Machine-learning estimates for known or invented materials:

When amorphous P$_2$O$_5$-ZnO-HfO$_2$ (molar ratio 32.5:35.8:31.8) is calculated with ML-DFT (r2SCAN) (remark: a learned potential made the glass), the static dielectric constant is 8.3.

We ran ML-r2SCAN+rVV10 with HSE06 band edges on monolayer HfSe$_2$ contacted by Au(110) (remark: this method failed a lab check) and found that its electron barrier is 0.23 eV.

We ran ML-r2SCAN+rVV10 on Mg$_3$SbP in Pbcn, #60 (remark: without LO-TO splitting) and found that its top optical phonon is 375 cm⁻¹.

We ran ML-r2SCAN with HSE06 band edges on the vanadium self-interstitial in zircon-type YVO$_4$ (Δμ at the growth limit of lowest defect ΔH$_f$) (remark: further charges may be stable) and found that its formation energy with Fermi level in mid gap is -0.30 eV.

When Cu$_3$Si$_3$Bi$_8$S$_2$ in Pnma, #62 is calculated with ML-DFT (r2SCAN), the resistivity at 300 K is 87 μΩ cm.

When amorphous Al$_{0.52}$B$_{0.48}$O$_{0.73}$N$_{0.51}$ is calculated with ML-DFT (r2SCAN) (remark: a learned potential made the glass), the static dielectric constant is 7.28.

When amorphous Si$_{0.71}$Y$_{0.29}$O$_{1.59}$N$_{0.18}$ is calculated with ML-r2SCAN+rVV10 (remark: a learned potential made the glass), the density is 3.32 g/cm³.

When the junction between In$_{0.25}$Ga$_{0.75}$As and AlAs, strained to GaAs$_{0.6875}$P$_{0.3125}$ (001) is calculated with ML-HSE06+SOC (remark: this method failed a lab check), the electron barrier from the first layer into the second is 0.18 eV.